Estimated by a model fitted to DFT

[ML-estimated r2SCAN+rVV10] rhombohedral CrCl3(0001) with a hexagonal Pt2Si3(0001) overlayer (remark: this method failed a lab check: work of separation): work of separation = 0.34 J/m²
[ML-estimated r2SCAN+rVV10] cubic CoSi2(111) with a hexagonal YbSi2(10-11) overlayer: work of separation = 2.01 J/m²